Estimated by a model fitted to DFT

Q: What does ML-predicted r2SCAN+rVV10 give for an IrO2(100)/LiRhO2(10-14) stack (remark: this method failed a lab check: work of separation)?
A: The work of separation is 2.41 J/m².

Task: estimate the ML-predicted r2SCAN+rVV10 result for a PdTe2(0001)/Nb5Te4(100) stack.
Answer: work of separation 0.36 J/m²

Task: estimate the ML-predicted r2SCAN+rVV10 result for a ScSi(001)/YNi2(100) stack.
Answer: work of separation 2.82 J/m²

Q: What does ML-predicted r2SCAN+rVV10 give for Os(0001) bonded to tungsten carbide-type MoC(10−11) (remark: this method has passed no lab check, and failed one on pairs that react)?
A: The work of separation is 4.8 J/m².

Q: What does ML-predicted r2SCAN+rVV10 give for a PtSb(10-10)/Ba2ZnN2(001) stack (remark: this method failed a lab check: work of separation)?
A: The work of separation is 1.16 J/m².

Task: estimate the ML-predicted r2SCAN+rVV10 result for TiN(001) bonded to MgB-ended aluminium diboride-type MgB2(10−14) (remark: this method has passed no lab check, and failed one on pairs that react).
Answer: work of separation 1.56 J/m²

Task: estimate the ML-predicted r2SCAN+rVV10 result for Pnma Ni2Ge(100) on Fm-3m NiSi2(110).
Answer: work of separation 2.43 J/m²

Q: What does ML-predicted r2SCAN+rVV10 give for Ir(001) bonded to B-ended aluminium diboride-type ZrB2(0001) (remark: this method has passed no lab check, and failed one on pairs that react)?
A: The work of separation is 5.49 J/m².

Task: estimate the ML-predicted r2SCAN+rVV10 result for a HfSi(210)/Cs2TeCl6(100) stack (remark: this method failed a lab check: work of separation).
Answer: work of separation 0.41 J/m²

Q: What does ML-predicted r2SCAN+rVV10 give for a HoHg(111)/MgV2O6(001) stack (remark: this method failed a lab check: work of separation)?
A: The work of separation is 2.43 J/m².

Task: estimate the ML-predicted r2SCAN+rVV10 result for P-43m Cu3TaTe4(100) on P-4m2 InGaAs2(001) [zincblende (100)].
Answer: work of separation 0.87 J/m²

Q: What does ML-predicted r2SCAN+rVV10 give for I4/mmm In(001) on Fm-3m Rb2SnCl6(100) (remark: this method failed a lab check: work of separation)?
A: The work of separation is 0.19 J/m².

Task: estimate the ML-predicted r2SCAN+rVV10 result for a ThRh3(110)/Zr(0001) stack.
Answer: work of separation 5.57 J/m²

Q: What does ML-predicted r2SCAN+rVV10 give for a LaMg2(111)/Ta2AlC(0001) stack?
A: The work of separation is 3.41 J/m².

Q: What does ML-predicted r2SCAN+rVV10 give for an Au(111)/SrHg(111) stack?
A: The work of separation is 2 J/m².

Task: estimate the ML-predicted r2SCAN+rVV10 result for a NbAs2(10-1)/NbB2(0001) stack.
Answer: work of separation 3.4 J/m²

Q: What does ML-predicted r2SCAN+rVV10 give for a CuAl2(101)/Sr(0001) stack?
A: The work of separation is 1.77 J/m².

Task: estimate the ML-predicted r2SCAN+rVV10 result for Fd-3m La2Sn2O7(100) on F-43m GaP(100).
Answer: work of separation 2.79 J/m²

Q: What does ML-predicted r2SCAN+rVV10 give for a VB(010)/Pd3B(001) stack?
A: The work of separation is 4.24 J/m².

Task: estimate the ML-predicted r2SCAN+rVV10 result for a CoSi2(110)/Rh2O3(010) stack (remark: this method failed a lab check: work of separation).
Answer: work of separation 3.87 J/m²

Task: estimate the ML-predicted r2SCAN+rVV10 result for I4/m Ti5Se4(110) on Fm-3m Ir(110).
Answer: work of separation 2.82 J/m²

Task: estimate the ML-predicted r2SCAN+rVV10 result for P6422 TaSi2(10-10) on R3m NiS(02-21).
Answer: work of separation 3.06 J/m²

Q: What does ML-predicted r2SCAN+rVV10 give for a Mo2GaC(10-12)/Zr(10-10) stack?
A: The work of separation is 4.46 J/m².

Q: What does ML-predicted r2SCAN+rVV10 give for CuPd(110) bonded to rock salt-type TaC(110) (remark: this method has passed no lab check, and failed one on pairs that react)?
A: The work of separation is 3.96 J/m².